Surrogate-model predictions (not first-principles results):

When a-Cu0.41Fe0.07N0.47H0.05 (3.013 g/cc) is calculated with ML-r2SCAN (remark: a learned potential made the glass), the static dielectric constant is 16.

When Ga2CuGeO6 (P1, No. 1) is calculated with an ML model of an optimally tuned hybrid with spin-orbit coupling, the estimated band gap is 4.0 eV.

When CrHgSeO6 (C2, No. 5) is calculated with ML-r2SCAN, the bulk modulus is 126 GPa.

When Lu3Zr2SiBiO12 (P2_1, No. 4) is calculated with ML-r2SCAN, the shear modulus is 71 GPa.

When fluorine at the oxygen position in Ca2(C2O4)Cl2·2H2O (C2/m, No. 12) is calculated with ML-DD-RSH-CAM (remark: further charges may be stable), the transition level above valence band (+1/0) is 4.6 eV.

We ran ML-r²SCAN+rVV10 on K2Sb4Se7(001) surface (P2_1/c, No. 14) and found that its surface energy is 0.3 J/m².

We ran ML-r2SCAN on Hf3CaSc2 (I4/mmm, No. 139) and found that its resistivity at 300 K is 98 μΩ cm.

When Sr3O (P63/mcm) is calculated with ML-r2SCAN, the estimated band gap is 0.0 eV.